Machine-learning estimates for known or invented materials

ML-r2SCAN meta-GGA run on Cr3Rh4Al (I4/mcm) finished: ρ0λ product = 14.9 ×10⁻¹⁶ Ω m²
ML-r2SCAN meta-GGA run on VRu2Rh8 (C2/m) finished: ρ0λ product = 8.6 ×10⁻¹⁶ Ω m²